TmTe3Se (Pnna) by ML-HSE (remark: 4f levels left out) => estimated band gap with SOC 0.0 eV
intermetallic Mn2AuIr (Pmm2) by ML-r²SCAN => mean-field ordering temperature 1110 K
Mn3Cr9Se16 (manganese chromium selenide) (R3m) by ML-r²SCAN => bulk modulus of elasticity 74 GPa
CaNi2S4 (calcium nickel sulfide) (P21/m) by ML-r2SCAN shifted to the HSE06 gap => threshold energy for direct absorption of 10 per micrometer 2.1 eV
CaLa4YHfNi9 (Pnma) by ML-r²SCAN => density 7.5 g cm⁻³
I41/a CaWO4(001) on P42/mnm GeO2(100) by ML-r2SCAN+rVV10 with HSE06 band edges => barrier height for electrons going from GeO2 to CaWO4 1.7 eV
ZnSO3 (Pbca) by ML-r²SCAN => phonon band center 420 cm⁻¹
intermetallic Ca4RhZn (F-43m) by ML-r²SCAN => interband ε_2 at 1.5 eV 19
intermetallic SrPt2Ga2 (P4/nmm) by ML-r²SCAN => E_coh per atom 4.7 eV per atom
Ti3Ta3B4 (titanium tantalum boride) (Amm2) by ML-r²SCAN => interband ε_2 at 1 eV 20
MgGe2Se5 (C2) by ML-r2SCAN+rVV10 => net spin moment 0.00 μB per atom
K9Na3Tm4Pa8O32 (P-3m1) by ML-r²SCAN (remark: 4f levels left out) => estimated volume deformation potential of the minimum direct band gap -0.4 eV
SrCo9H7 (strontium cobalt hydride) (P-6m2) by ML-r²SCAN => electronic DOS at the Fermi energy 0.42 per eV per atom
Li2Y2ScSn2 (P3m1) by ML-r²SCAN => estimated band gap with SOC 0.0 eV
intermetallic TiCu3 (P63/mmc) by ML-r²SCAN => shear-wave speed c_s 2.7 km/s
intermetallic Ni3Pt2 (R-3m) by ML-r²SCAN => stiffness matrix element C12 157 GPa
alpha-La2W2O9, point defect H_i, in the growth that favours it most by ML-r2SCAN with HSE06 band edges (remark: further charges may be stable) => E_f(q = +1, E_F = E_VBM) -2.5 eV
HfAs2S7 (Fddd) by ML-r2SCAN+rVV10 shifted to the HSE06 gap => limiting efficiency of a 0.5-micrometre-thick solar cell based on the direct absorption spectrum 12 %
CdZnO2 (cadmium zinc oxide) (P3m1), neutral point defect V_O, O-rich by ML-r²SCAN => change in net magnetisation 0.0 μ_B
PbCrPaSe6 (lead chromium protactinium selenide) (P312) by ML-r²SCAN => electron effective mass along the c axis 4 mₑ
CaAl3GaSn3Sb9 (I4/m) by ML-r²SCAN => Pugh ratio (K/G) 2.7
CdBaTe2 (Cm), Te on Ba's site by ML-HSE (remark: further charges may be stable) => E_c − ε(+1/0) 1.5 eV
Li3WO3N (Pmn21) by ML-r²SCAN => elastic modulus (E) 84 GPa
MnAlGa (I-4m2) by ML-r²SCAN => J_s 0.00 T